# Estimates from a network trained on simulations for known or invented materials (not first-principles results)

According to ML-r2SCAN meta-GGA, Ga3MnO6 (010) (C2/m) (from the bulk band edges) has an ionization potential of 6.03 eV.
According to ML-HSE06 hybrid DFT, amorphous Ge–Sb–Te–S (10 at.% Ge, 21 at.% Sb, 63 at.% Te and 6 at.% S) (remark: a learned potential made the glass) has a predicted E_gap (excl. tail states) of 1.26 eV.
According to ML-r2SCAN meta-GGA, amorphous Al-La-O-N (cation ratio Al:La = 55:45, N/(N+O) = 0.3) (remark: a learned potential made the glass) has a static dielectric constant ε_0 of 18.2.
According to ML-r2SCAN with HSE06 band edges, Zr on P's site in VP2Se6 (P1) (remark: further charges may be stable) has a trap level E_t − E_v (+1/0) of 0.46 eV.